{"formula": "glassy Cu-Ta-Zr (22 at.% Ta and 18 at.% Zr, balance Cu)", "xc": "ML-DFT (r2SCAN)", "remark": "a learned potential made the glass; the modulus is about 15% above a fully relaxed glass's", "elastic modulus (E) [GPa]": 101}
{"formula": "C-Cu glass (6 at.% Cu, balance C, mass density 2.308 g cm⁻³)", "xc": "ML-r2SCAN+rVV10", "remark": "a learned potential made the glass", "elastic modulus (E) [GPa]": 278}
{"formula": "aluminum scandium titanium oxide glass (Sc/(Al+Sc+Ti) = 0.26, Ti/(Al+Sc+Ti) = 0.18)", "xc": "ML-r2SCAN+rVV10", "remark": "a learned potential made the glass", "elastic modulus (E) [GPa]": 142}
{"formula": "S-Te-In glass (24 at.% Te and 19 at.% In, balance S)", "xc": "ML-r2SCAN+rVV10", "remark": "a learned potential made the glass", "elastic modulus (E) [GPa]": 26}
{"formula": "tin indium gallium zinc oxide glass (In/(Sn+In+Ga+Zn) = 0.19, Ga/(Sn+In+Ga+Zn) = 0.07, Zn/(Sn+In+Ga+Zn) = 0.03)", "xc": "ML-r2SCAN+rVV10", "remark": "a learned potential made the glass", "elastic modulus (E) [GPa]": 125}
{"formula": "Se-As-Sb glass (35 at.% As and 9 at.% Sb, balance Se)", "xc": "ML-r2SCAN+rVV10", "remark": "a learned potential made the glass", "elastic modulus (E) [GPa]": 16}
{"formula": "amorphous Si79Ca21 oxynitride with 50% N", "xc": "ML-r2SCAN+rVV10", "remark": "a learned potential made the glass", "elastic modulus (E) [GPa]": 131}
{"formula": "glassy Co-B-Fe-Sc (25 at.% B, 19 at.% Fe and 12 at.% Sc, balance Co)", "xc": "ML-DFT (r2SCAN)", "remark": "a learned potential made the glass; the modulus is about 15% above a fully relaxed glass's", "elastic modulus (E) [GPa]": 162}
{"formula": "Ta-Ga-Se-K glass (20 at.% Ga, 17 at.% Se and 9 at.% K, balance Ta)", "xc": "ML-r2SCAN+rVV10", "remark": "a learned potential made the glass", "elastic modulus (E) [GPa]": 77}
{"formula": "amorphous Ge24Sb36Ga40", "xc": "ML-r2SCAN+rVV10", "remark": "a learned potential made the glass", "elastic modulus (E) [GPa]": 58}
{"formula": "amorphous Si49Zr27Mo24 oxide", "xc": "ML-r2SCAN+rVV10", "remark": "a learned potential made the glass", "elastic modulus (E) [GPa]": 62}
{"formula": "gallium magnesium oxide glass (Ga0.84Mg0.16O1.42)", "xc": "ML-r2SCAN+rVV10", "remark": "a learned potential made the glass", "elastic modulus (E) [GPa]": 116}
{"formula": "Se-Sb-Si-Ag glass (19 at.% Sb, 11 at.% Si and 3 at.% Ag, balance Se)", "xc": "ML-r2SCAN+rVV10", "remark": "a learned potential made the glass", "elastic modulus (E) [GPa]": 17}
{"formula": "glassy Cu-La-Ni (13 at.% La and 13 at.% Ni, balance Cu)", "xc": "ML-DFT (r2SCAN)", "remark": "a learned potential made the glass; the modulus is about 15% above a fully relaxed glass's", "elastic modulus (E) [GPa]": 70}
{"formula": "amorphous Sn57B35P8 oxide", "xc": "ML-r2SCAN+rVV10", "remark": "a learned potential made the glass", "elastic modulus (E) [GPa]": 88}
{"formula": "HfSiON glass (33.5 at.% Hf, 4.1 at.% Si, 36.1 at.% O and 26.2 at.% N)", "xc": "ML-r2SCAN+rVV10", "remark": "a learned potential made the glass", "elastic modulus (E) [GPa]": 161}
{"formula": "hafnium lanthanum titanium oxide glass (La/(Hf+La+Ti) = 0.26, Ti/(Hf+La+Ti) = 0.18)", "xc": "ML-r2SCAN+rVV10", "remark": "a learned potential made the glass", "elastic modulus (E) [GPa]": 119}
{"formula": "hafnium aluminum zirconium silicon oxide glass (Al/(Hf+Al+Zr+Si) = 0.26, Zr/(Hf+Al+Zr+Si) = 0.14, Si/(Hf+Al+Zr+Si) = 0.08)", "xc": "ML-r2SCAN+rVV10", "remark": "a learned potential made the glass", "elastic modulus (E) [GPa]": 143}
{"formula": "Te-As-Ga glass (37 at.% As and 19 at.% Ga, balance Te)", "xc": "ML-r2SCAN+rVV10", "remark": "a learned potential made the glass", "elastic modulus (E) [GPa]": 25}
{"formula": "Se-Ge-Te glass (21 at.% Ge and 8 at.% Te, balance Se)", "xc": "ML-r2SCAN+rVV10", "remark": "a learned potential made the glass", "elastic modulus (E) [GPa]": 14}
{"formula": "Se-In-Ge glass (11 at.% In and 4 at.% Ge, balance Se)", "xc": "ML-r2SCAN+rVV10", "remark": "a learned potential made the glass", "elastic modulus (E) [GPa]": 16}
{"formula": "Sb-Te-In glass (35 at.% Te and 15 at.% In, balance Sb)", "xc": "ML-r2SCAN+rVV10", "remark": "a learned potential made the glass", "elastic modulus (E) [GPa]": 29}
{"formula": "zirconium hafnium strontium oxide glass (Hf/(Zr+Hf+Sr) = 0.38, Sr/(Zr+Hf+Sr) = 0.11)", "xc": "ML-r2SCAN+rVV10", "remark": "a learned potential made the glass", "elastic modulus (E) [GPa]": 128}
{"formula": "glassy Ni-La (22 at.% La, balance Ni)", "xc": "ML-DFT (r2SCAN)", "remark": "a learned potential made the glass; the modulus is about 15% above a fully relaxed glass's", "elastic modulus (E) [GPa]": 71}
{"formula": "Co-B-Ca-Si glass (28 at.% B, 27 at.% Ca and 14 at.% Si, balance Co)", "xc": "ML-DFT (r2SCAN)", "remark": "a learned potential made the glass; the modulus is about 15% above a fully relaxed glass's", "elastic modulus (E) [GPa]": 80}
{"formula": "As-Ge-Te glass (23 at.% Ge and 23 at.% Te, balance As)", "xc": "ML-r2SCAN+rVV10", "remark": "a learned potential made the glass", "elastic modulus (E) [GPa]": 30}
{"formula": "aluminum lutetium magnesium oxide glass (Lu/(Al+Lu+Mg) = 0.39, Mg/(Al+Lu+Mg) = 0.12)", "xc": "ML-r2SCAN+rVV10", "remark": "a learned potential made the glass", "elastic modulus (E) [GPa]": 127}
{"formula": "silicon aluminum magnesium oxide glass (Al/(Si+Al+Mg) = 0.36, Mg/(Si+Al+Mg) = 0.2)", "xc": "ML-r2SCAN+rVV10", "remark": "a learned potential made the glass", "elastic modulus (E) [GPa]": 98}
{"formula": "amorphous Zr70H30 at 1.715 g/cm³", "xc": "ML-r2SCAN+rVV10", "remark": "a learned potential made the glass", "elastic modulus (E) [GPa]": 73}
{"formula": "glassy Zr-Sb (17 at.% Sb, balance Zr)", "xc": "ML-DFT (r2SCAN)", "remark": "a learned potential made the glass; the modulus is about 15% above a fully relaxed glass's", "elastic modulus (E) [GPa]": 81}
{"formula": "amorphous Zn12Te88", "xc": "ML-r2SCAN+rVV10", "remark": "a learned potential made the glass", "elastic modulus (E) [GPa]": 21}
{"formula": "Se-S-Ge glass (39 at.% S and 3 at.% Ge, balance Se)", "xc": "ML-r2SCAN+rVV10", "remark": "a learned potential made the glass", "elastic modulus (E) [GPa]": 11}